Calculated results with some random noise added

approximate HSE06 predicts that a carbon–silicon defect pair (CSi–SiC) in 4H-SiC has an E<sub>b</sub> (E<sub>F</sub> at midgap, positive if bound) of 2.5 eV.
approximate HSE06 predicts that a boron–lithium defect pair (BGa–LiGa) in gallium nitride (GaN) (remark: the host may rearrange around B_Ga–Li_Ga(+1)) has an E<sub>b</sub> ((B<sub>Ga</sub>-Li<sub>Ga</sub>)[+1] formed from B<sub>Ga</sub>[0] + Li<sub>Ga</sub>[+1], positive if bound) of 0.79 eV.
approximate HSE06 gives a strontium–lithium defect pair (Sr<sub>Hf</sub>–Li<sub>i</sub>) in m-HfO<sub>2</sub> (remark: the host may rearrange around Sr_Hf–Li_i(+2); a lower state of Sr_Hf–Li_i(+2) may be missing; the host may rearrange around Sr_Hf(+1)) an E<sub>b</sub> ((Sr<sub>Hf</sub>-Li<sub>i</sub>)[+2] formed from Sr<sub>Hf</sub>[+1] + Li<sub>i</sub>[+1], positive if bound) of 0.34 eV.
approximate HSE06 gives a vacancy–vacancy defect pair (VMg–VMg) in magnesium oxide (MgO) an E<sub>b</sub> ((V<sub>Mg</sub>-V<sub>Mg</sub>)[-3] formed from V<sub>Mg</sub>[-2] + V<sub>Mg</sub>[-1], positive if bound) of -0.58 eV.